ML-DFT (r2SCAN) gives amorphous SiO2/HfO2 with an oxide layer of 50% Sr and 50% Nd (remark: a learned potential made the glass; this method failed a lab check; the HfO2 is largely crystalline) a Vth change of -0.921 V.
ML-DFT (r2SCAN) predicts that amorphous SiO2/HfO2 with an oxide layer of 75% Ga and 25% Th (remark: a learned potential made the glass; this method failed a lab check; the HfO2 is largely crystalline) has a Vth change of 0.017 V.
ML-DFT (r2SCAN) gives an amorphous SiO2/HfO2 gate stack with 50% P–50% Nb oxide dipole layer (remark: a learned potential made the glass; this method failed a lab check; the HfO2 is largely crystalline) a Vth change of -0.392 V.
ML-DFT (r2SCAN) gives an amorphous SiO2/HfO2 gate stack with 50% Ho–50% Zr oxide dipole layer (remark: a learned potential made the glass; this method failed a lab check; the HfO2 is largely crystalline) a Vth change of -0.209 V.
ML-DFT (r2SCAN) gives an amorphous SiO2/HfO2 gate stack with 75% Tc–25% Mg oxide dipole layer (remark: a learned potential made the glass; this method failed a lab check; the HfO2 is largely crystalline) a Vth change of -0.256 V.
ML-DFT (r2SCAN) predicts that an amorphous SiO2/HfO2 gate stack with 75% Lu–25% Be oxide dipole layer (remark: a learned potential made the glass; this method failed a lab check; the HfO2 is largely crystalline) has a Vth change of -0.202 V.
ML-DFT (r2SCAN) gives amorphous SiO2/HfO2 with an oxide layer of 50% Ba and 50% Nd (remark: a learned potential made the glass; this method failed a lab check; the HfO2 is largely crystalline) a Vth change of -1.039 V.
ML-DFT (r2SCAN) gives amorphous SiO2/HfO2 with an oxide layer of 50% P and 50% Ho, at 10.9×10¹⁴ cations/cm² (remark: a learned potential made the glass; this method failed a lab check; the HfO2 is largely crystalline) a Vth change of -0.311 V.